{"formula": "Sr30Al3Ag5Au2", "sg": "I4/mmm", "xc": "ML-r²SCAN", "bulk modulus B [GPa]": 17}